Estimates for ideal, clean interfaces

When I4/mmm WSi2(001) on P42/mnm Bi2MgO6(100) is calculated with estimated r2SCAN+rVV10 (remark: this method failed a lab check: work of separation), the work per unit area to separate the interface into two free surfaces is 4.15 J m⁻².
We ran estimated r2SCAN+rVV10 on Fm-3m HoAs(100) on P63/mmc WSe2(0001) (remark: this method failed a lab check: work of separation) and found that its work per unit area to separate the interface into two free surfaces is 0.49 J m⁻².
When RhSi(110)/HgCdTe2(100) [zincblende (110)] is calculated with estimated r2SCAN+rVV10 (remark: this method failed a lab check: work of separation), the work per unit area to separate the interface into two free surfaces is 1.06 J m⁻².
When ZnSnF6(01-12)/GaPO4(10-10) is calculated with estimated r2SCAN+rVV10, the work per unit area to separate the interface into two free surfaces is 0.91 J m⁻².
We ran estimated r2SCAN+rVV10 on WN(10-12)/InP(110) (remark: this method failed a lab check: work of separation) and found that its work per unit area to separate the interface into two free surfaces is 2.77 J m⁻².
When Pm-3m TmAu(111) on Pbcm CaNb2O4(010) is calculated with estimated r2SCAN+rVV10 (remark: this method failed a lab check: work of separation), the work per unit area to separate the interface into two free surfaces is 1.59 J m⁻².
We ran estimated r2SCAN+rVV10 on P-3m1 BaMg2Sb2(0001) on P-3m1 CaZn2As2(0001) and found that its work per unit area to separate the interface into two free surfaces is 0.92 J m⁻².
When Cr3C2(001)/Cu3TaS4(100) is calculated with estimated r2SCAN+rVV10 (remark: this method failed a lab check: work of separation), the work per unit area to separate the interface into two free surfaces is 1.76 J m⁻².
When Imm2 Cu2GeTe3(010) on F-43m AlSb(110) is calculated with estimated r2SCAN+rVV10 (remark: this method failed a lab check: work of separation), the work per unit area to separate the interface into two free surfaces is 1.1 J m⁻².
We ran estimated r2SCAN+rVV10 on ZnSe(110)/CuScO2(10-10) and found that its work per unit area to separate the interface into two free surfaces is 0.38 J m⁻².
We ran estimated r2SCAN+rVV10 on I4/mmm NbGa3(112) on Pnnm PtGe2(010) and found that its work per unit area to separate the interface into two free surfaces is 2.18 J m⁻².
When Pnma BiCuS2(001) on P4/nmm LaSF(001) is calculated with estimated r2SCAN+rVV10, the work per unit area to separate the interface into two free surfaces is 0.5 J m⁻².
When P6/mmm ScB2(11-20) on I4/mmm SrGa4(103) is calculated with estimated r2SCAN+rVV10, the work per unit area to separate the interface into two free surfaces is 2.31 J m⁻².
When P42/mnm CoGa3(001) on I4/mmm TaNi2(001) is calculated with estimated r2SCAN+rVV10, the work per unit area to separate the interface into two free surfaces is 3.83 J m⁻².
When cubic GaN(100)/GaSb(100) is calculated with estimated r2SCAN+rVV10, the work per unit area to separate the interface into two free surfaces is 3.02 J m⁻².
When Pt2Si(100)/NiAl(110) is calculated with estimated r2SCAN+rVV10, the work per unit area to separate the interface into two free surfaces is 3.48 J m⁻².